formula; symmetry; theory; result
Ce₂GaH₄; I4/mcm; ML-r2SCAN; colour CIELAB (L*) 73
MgZn₂Si₇; Cmmm; ML-r2SCAN; sunlight absorbed by an opaque piece 55 %